Estimates, from a fitted model

For each compound: ML-estimated elastic constant C13 [gigapascals]; ML-estimated formation enthalpy [eV atom⁻¹]; ML-estimated Debye temperature [K]; ML-estimated volume per atom [Å³]
AlS | 11, -1.22, 323, 20.9
BeCu2F6 | 43, -2.42, 363, 11.59
Zn0.85Ni0.15O | 110, -1.73, 425, 11.53
Li2PdF4 | 37, -2.51, 384, 11.49
Sr2Co0.58Ta0.42O4 | 71, -2.88, 412, 13.75
GaFe2Sn2F15 | 27, -2.60, 324, 13.57
ErICu | 20, -0.83, 178, 26.4
Ba2SiSe4 | 27, -1.70, 186, 29.9
LiDyCl4 | 22, -2.43, 223, 23.6
CoP2S6 | 9, -0.38, 233, 21.0
Co3Ge | 110, -0.13, 391, 11.36
Y4Mn3Ir | 48, -0.25, 248, 22.1
MgSnO3 | 90, -2.44, 565, 11.13
Ti17Ge31 | 77, -0.50, 461, 15.90
CeRhPd5 | 120, -0.48, 288, 16.38
Si2Ti5 | 72, -0.61, 508, 15.82